Estimated by a model fitted to DFT

Formula	Method	Remark	Work of separation [J/m²]
cubic HfW$_2$(111) on cubic CuCl(110)	ML-r2SCAN+rVV10	this method failed a lab check: work of separation	2.6
orthorhombic SrSn(111) on cubic LaRu$_2$(110)	ML-r2SCAN+rVV10	-	1.98
PbWO$_4$(101)/Ir(111) interface	ML-r2SCAN+rVV10	this method failed a lab check: a work of adhesion's change between two substrates	0.79
PbFCl-type LaSF(001) on orthorhombic BaTiO$_3$(010)	ML-r2SCAN+rVV10	-	1.39
cubic LuRh$_2$(110) on rhombohedral TlSbTe$_2$(10$\bar{1}$4)	ML-r2SCAN+rVV10	this method failed a lab check: work of separation	2.38
kagome CoSn(0001) on M-LiTa$_3$O$_8$(010)	ML-r2SCAN+rVV10	this method failed a lab check: work of separation	1.37
Fd-3m LaNi2(100) on R-3m PtCoO2(0001)	ML-r2SCAN+rVV10	-	4.88
monoclinic Lu$_2$WO$_6$(100) on cubic CuCl(100)	ML-r2SCAN+rVV10	-	1.03